Estimated by a model fitted to DFT

Formula, Method, Remark, Work of separation [J/m²]
Fm-3m NaF(100) on Fm-3m NaCl(100), ML-estimated r²SCAN+rVV10, -, 0.26
P42/mnm MoO2(101) on Pbcn V2C(010), ML-estimated r²SCAN+rVV10, -, 4.3
fcc Rh(111)/orthorhombic CaCl2(110), ML-estimated r²SCAN+rVV10, this method failed a lab check: work of separation, 0.57
orthorhombic LaInO3(110)/orthorhombic Ta3N5(110), ML-estimated r²SCAN+rVV10, -, 2.02
Cmmm Nb5B6(010) on Im-3m Na(110), ML-estimated r²SCAN+rVV10, -, 1.34
Cmcm ScGe(010) on Pnma YScO3(100), ML-estimated r²SCAN+rVV10, this method failed a lab check: work of separation, 1.57
P63mc ZnO(11-20) on Pm-3m TlBr(110), ML-estimated r²SCAN+rVV10, -, 0.55
hexagonal WN(10-12)/L12 NbIr3(100), ML-estimated r²SCAN+rVV10, -, 6.4
P63/mcm Hf5Ge3(10-10) on F-43m ZnS(110), ML-estimated r²SCAN+rVV10, this method failed a lab check: work of separation, 2.39
I4/mmm Pt2Si(112) on P6/mmm ScB2(11-20), ML-estimated r²SCAN+rVV10, -, 3.72
antifluorite Rh2P(111)/cubic GaSb(110), ML-estimated r²SCAN+rVV10, this method failed a lab check: work of separation, 1.57
tetragonal TaAs(103)/tetragonal CuAl2(110), ML-estimated r²SCAN+rVV10, -, 1.93
orthorhombic Ca3SiO(001)/pyrite-type RuTe2(110), ML-estimated r²SCAN+rVV10, -, 1.65
cubic Nb3Sn(111)/orthorhombic TiGe2(010), ML-estimated r²SCAN+rVV10, -, 3.25
fcc Co(111)/face-centered cubic Ag(100), ML-estimated r²SCAN+rVV10, -, 2.76
Cmcm ScSi(010) on Pbcn Mo2C(101), ML-estimated r²SCAN+rVV10, -, 3.68
fcc Au(100)/hexagonal WC(10-11), ML-estimated r²SCAN+rVV10, -, 3.4
cubic VN(100)/tetragonal Zr3Te(100), ML-estimated r²SCAN+rVV10, -, 2.25
cubic Si(111)/tetragonal Ag2BaGeS4(100), ML-estimated r²SCAN+rVV10, -, 1.52
fcc Pt(111)/monoclinic Te2O5(10-1), ML-estimated r²SCAN+rVV10, this method failed a lab check: work of separation, 1.5
cubic SrZrO3(100)/cubic ScAuSn(100), ML-estimated r²SCAN+rVV10, -, 1.31
Fddd TiSi2(001) on I4/mmm TiH2(101), ML-estimated r²SCAN+rVV10, -, 2.5
face-centered cubic Ni(110)/cubic Nb3Pt(111), ML-estimated r²SCAN+rVV10, -, 4.53
P21/m ZrTe3(001) on P63/mmc LaSeF(10-10), ML-estimated r²SCAN+rVV10, this method failed a lab check: work of separation, 0.24